Estimated by a model fitted to DFT

1. hexagonal MoTe2(0001) on top of hexagonal Na3P(0001): surrogate r2SCAN+rVV10 work of separation per unit area 0.38 J m⁻²
2. orthorhombic RbO(001) on top of cubic Rb2SnCl6(110): surrogate r2SCAN+rVV10 work of separation per unit area 0.27 J m⁻²
3. P63/m Nb3S4(10-10) on Pnma Ca2Sn(100): surrogate r2SCAN+rVV10 (remark: this method failed a lab check: work of separation) work of separation per unit area 1.76 J m⁻²
4. orthorhombic Cr3C2(001) on top of cubic CoSi2(111): surrogate r2SCAN+rVV10 work of separation per unit area 3.95 J m⁻²
5. Fm-3m Al(111) on P21/m Ta2Se3(10-1): surrogate r2SCAN+rVV10 work of separation per unit area 0.6 J m⁻²
6. cubic DyH2(111) on top of trigonal HfSe2(0001): surrogate r2SCAN+rVV10 (remark: this method failed a lab check: work of separation) work of separation per unit area 1.21 J m⁻²
7. trigonal SrZn2As2(0001) on top of cubic Rb2Se(111): surrogate r2SCAN+rVV10 work of separation per unit area 0.38 J m⁻²
8. Pm-3n Mo3Ge(111) on P4/mmm FePt(101): surrogate r2SCAN+rVV10 work of separation per unit area 3.73 J m⁻²
9. orthorhombic TiP2S6(110) on top of orthorhombic Ag3AsS4(110): surrogate r2SCAN+rVV10 work of separation per unit area 0.29 J m⁻²
10. tetragonal Nb3B2(111) on top of hexagonal Ti3SiC2(0001): surrogate r2SCAN+rVV10 work of separation per unit area 4.72 J m⁻²
11. tetragonal BaMoO4(101) on top of orthorhombic Sr3P4(010): surrogate r2SCAN+rVV10 work of separation per unit area 1.02 J m⁻²
12. orthorhombic CaTi2O4(001) on top of hexagonal Mg(10-11): surrogate r2SCAN+rVV10 work of separation per unit area 1.25 J m⁻²
13. P42/mnm FeF2(110) on C2/m CuNbO3(110): surrogate r2SCAN+rVV10 work of separation per unit area 1.26 J m⁻²
14. Sc-terminated ScB2(0001)/Co(0001) interface: surrogate r2SCAN+rVV10 (remark: this method has passed no lab check, and failed one on pairs that react) interface separation energy 4.04 J m⁻²
15. hexagonal LaGa2(0001) on top of monoclinic Pt3Si(11-1): surrogate r2SCAN+rVV10 work of separation per unit area 3.52 J m⁻²
16. rhombohedral NaHoS2(0001) on top of rhombohedral CrGeTe3(0001): surrogate r2SCAN+rVV10 work of separation per unit area 0.27 J m⁻²
17. cubic GaN(100) on top of orthorhombic BeO2H2(001): surrogate r2SCAN+rVV10 work of separation per unit area 4.2 J m⁻²
18. cubic Co2FeSi(110) on top of tetragonal FePd(001): surrogate r2SCAN+rVV10 work of separation per unit area 4.32 J m⁻²
19. Ta-terminated tungsten carbide-type TaN(0001)/Tl(0001) interface: surrogate r2SCAN+rVV10 (remark: this method has passed no lab check, and failed one on pairs that react) interface separation energy 2.47 J m⁻²
20. I4/mmm In(110) on Pm-3n Cr3Si(100): surrogate r2SCAN+rVV10 work of separation per unit area 2.58 J m⁻²
21. hexagonal Zr5Ge3(10-10) on top of orthorhombic NdGaO3(100): surrogate r2SCAN+rVV10 (remark: this method failed a lab check: work of separation) work of separation per unit area 2.98 J m⁻²
22. cubic Pt(100) on top of tetragonal BaNb4O6(001): surrogate r2SCAN+rVV10 work of separation per unit area 2.31 J m⁻²
23. orthorhombic Ti3B4(001) on top of hexagonal Zr5Si3(10-10): surrogate r2SCAN+rVV10 work of separation per unit area 3.36 J m⁻²
24. cubic Ar(100) on top of cubic GaAs(100): surrogate r2SCAN+rVV10 work of separation per unit area 0.14 J m⁻²